{"compound": "orthorhombic Sc2Te3(001)/cubic ZrOS(110) interface", "method": "ML-r²SCAN+rVV10 with HSE06 band edges", "ΔEv (film relative to the substrate) [eV]": 2.42}
{"compound": "Fd-3m Si(100) on Im-3 IrAs3(110)", "method": "ML-r²SCAN+rVV10 with HSE06 band edges", "ΔEv (film relative to the substrate) [eV]": -0.81}
{"compound": "cubic NaF(100)/tetragonal LaCuOS(101) interface", "method": "ML-r²SCAN+rVV10 with HSE06 band edges", "ΔEv (film relative to the substrate) [eV]": -4.96}
{"compound": "tetragonal HgI2(001)/cubic Si(111) interface", "method": "ML-r²SCAN+rVV10 with HSE06 band edges", "ΔEv (film relative to the substrate) [eV]": -0.73}
{"compound": "I41/amd CaCrO4(110) on P63/mmc MoTe2(0001)", "method": "ML-r²SCAN+rVV10 with HSE06 band edges", "ΔEv (film relative to the substrate) [eV]": -3.10}
{"compound": "Pnma BaBr2(101) on Ibam SiS2(010)", "method": "ML-r²SCAN+rVV10 with HSE06 band edges", "ΔEv (film relative to the substrate) [eV]": -0.28}
{"compound": "P4/nmm LaOF(100) on I-42d CuInS2(101), fit 2", "method": "ML-r²SCAN+rVV10 with HSE06 band edges", "ΔEv (film relative to the substrate) [eV]": -1.83}
{"compound": "monoclinic La2SiO5(10-1)/rhombohedral LaAlO3(11-20) interface", "method": "ML-r²SCAN+rVV10 with HSE06 band edges", "ΔEv (film relative to the substrate) [eV]": -0.12}
{"compound": "tetragonal SnO2(100)/cubic InP(111)A interface, lattice match 4", "method": "ML-r²SCAN+rVV10 with HSE06 band edges", "ΔEv (film relative to the substrate) [eV]": -2.61}
{"compound": "tetragonal HfO2(100)/hexagonal CdSe(10-10) interface", "method": "ML-r²SCAN+rVV10 with HSE06 band edges", "ΔEv (film relative to the substrate) [eV]": -2.17}
{"compound": "Pm-3m BaZrO3(100) on I4/mmm Rb2CaH4(001)", "method": "ML-r²SCAN+rVV10 with HSE06 band edges", "ΔEv (film relative to the substrate) [eV]": -0.27}
{"compound": "Pm-3m BaSnO3(100) on F-43m InP(110)", "method": "ML-r²SCAN+rVV10 with HSE06 band edges", "ΔEv (film relative to the substrate) [eV]": -1.91}
{"compound": "orthorhombic Zn2SnO4(001) [spinel (100)]/trigonal PtS2(0001) interface", "method": "ML-r²SCAN+rVV10 with HSE06 band edges", "ΔEv (film relative to the substrate) [eV]": -0.56}
{"compound": "tetragonal BaSe3(101)/tetragonal CuInS2(110) interface", "method": "ML-r²SCAN+rVV10 with HSE06 band edges", "ΔEv (film relative to the substrate) [eV]": -0.37}
{"compound": "Pn-3m SiC2N4(100) on P42/nmc ZrO2(100)", "method": "ML-r²SCAN+rVV10 with HSE06 band edges", "ΔEv (film relative to the substrate) [eV]": 0.97}
{"compound": "trigonal La2O3(01-11)/cubic BAs(111)B interface", "method": "ML-r²SCAN+rVV10 with HSE06 band edges", "ΔEv (film relative to the substrate) [eV]": -3.17}
{"compound": "cubic InAs(100)/cubic HfO2(110) interface, lattice match 2", "method": "ML-r²SCAN+rVV10 with HSE06 band edges", "ΔEv (film relative to the substrate) [eV]": 3.31}
{"compound": "cubic Ar(100)/cubic Gd2Ti2O7(100) interface", "method": "ML-r²SCAN+rVV10 with HSE06 band edges", "remark": "4f levels left out", "ΔEv (film relative to the substrate) [eV]": -4.33}
{"compound": "monoclinic Nb2O5(100)/orthorhombic Sr2Nb2O7(010) interface", "method": "ML-r²SCAN+rVV10 with HSE06 band edges", "ΔEv (film relative to the substrate) [eV]": 0.17}
{"compound": "I4mm Pb2ZrTiO6(110) [perovskite (100)] on P42/mnm SnO2(101), fit 2", "method": "ML-r²SCAN+rVV10 with HSE06 band edges", "ΔEv (film relative to the substrate) [eV]": 1.05}
{"compound": "monoclinic Ba2Bi2O5(100)/orthorhombic BeO2H2(011) interface", "method": "ML-r²SCAN+rVV10 with HSE06 band edges", "ΔEv (film relative to the substrate) [eV]": 2.27}
{"compound": "Cmce KO(111) on Fm-3m NiO(100)", "method": "ML-r²SCAN+rVV10 with HSE06 band edges", "ΔEv (film relative to the substrate) [eV]": 1.46}
{"compound": "Cmc21 Ge2ON2(110) on P4/nmm LaSF(001)", "method": "ML-r²SCAN+rVV10 with HSE06 band edges", "ΔEv (film relative to the substrate) [eV]": -0.53}
{"compound": "rhombohedral YI3(0001)/hexagonal Al5C3N(0001) interface", "method": "ML-r²SCAN+rVV10 with HSE06 band edges", "ΔEv (film relative to the substrate) [eV]": -2.06}